Machine-learning estimates, not calculations

compound	theory	remark	work of separation [J m⁻²]
cubic Nb₃Al₂C(100)/tetragonal Ba₄As₂O(001)	surrogate r2SCAN+rVV10	this method failed a lab check: work of separation	1.93
orthorhombic Cs₂S(100)/tetragonal Cu₂ZnSnS₄(001)	surrogate r2SCAN+rVV10	-	0.85
tetragonal InGaAs₂(100) [zincblende (110)]/cubic PbS(100)	surrogate r2SCAN+rVV10	-	0.4
Nb(110) on top of Ta₂O₅(100)	surrogate r2SCAN+rVV10	this method failed a lab check: a work of adhesion's change between two substrates	2.15
V(110) on top of 4H-type SiC(11−20)	surrogate r2SCAN+rVV10	this method failed its lab check	4.71
R-3m BaTiF6(01-12) on P41212 SiO2(001)	surrogate r2SCAN+rVV10	-	2
hexagonal LaGa₂(0001)/cubic ScRh₃(111)	surrogate r2SCAN+rVV10	-	3.54
trigonal Si₃N₄(10-10)/cubic SrMnO₃(110)	surrogate r2SCAN+rVV10	-	3.15
orthorhombic VB(111)/cubic YAg(100)	surrogate r2SCAN+rVV10	-	3.22
hexagonal ZnS(0001)A/hexagonal Li₃As(0001)	surrogate r2SCAN+rVV10	-	0.55
Pt(111) on top of Si-ended Ti₃SiC₂(0001)	surrogate r2SCAN+rVV10	this method has passed no lab check, and failed one on pairs that react	4.7
F-43m CuI(110) on P63mc KSnAs(10-10)	surrogate r2SCAN+rVV10	-	0.4
cubic V₃Sn(110)/tetragonal BaHI(001)	surrogate r2SCAN+rVV10	this method failed a lab check: work of separation	0.72
Pm-3m MgPd(111) on P42/mnm ZnF2(100)	surrogate r2SCAN+rVV10	this method failed a lab check: work of separation	1.26
monoclinic Pd₅B₂(100)/orthorhombic Pd₂B(101)	surrogate r2SCAN+rVV10	-	3.84
tetragonal Mo₅Si₃(110)/hexagonal Ti(10-10)	surrogate r2SCAN+rVV10	-	5
hexagonal Mo₂GaC(0001)/hexagonal Nb₅N₆(10-10)	surrogate r2SCAN+rVV10	-	4.52
NiAl(110) on top of CaWO₄(112)	surrogate r2SCAN+rVV10	this method failed a lab check: a work of adhesion's change between two substrates	0.65
InSe(0001) (P-6m2)/hexagonal ScAl₃C₃(0001)	surrogate r2SCAN+rVV10	-	1.05
tetragonal TiSb₂(110)/cubic Co₂MnAl(110)	surrogate r2SCAN+rVV10	-	2.6
Pd(111) on Ga2O3(010) (β-gallia structure)	surrogate r2SCAN+rVV10	this method failed a lab check: a work of adhesion's change between two substrates	1.82
cubic Ag(110)/cubic Cs(100)	surrogate r2SCAN+rVV10	-	0.93
Im-3m Na(110) on I-42m V3S(101)	surrogate r2SCAN+rVV10	-	1.14
cubic Nb(110)/cubic LiZnN(110)	surrogate r2SCAN+rVV10	this method failed a lab check: work of separation	3.06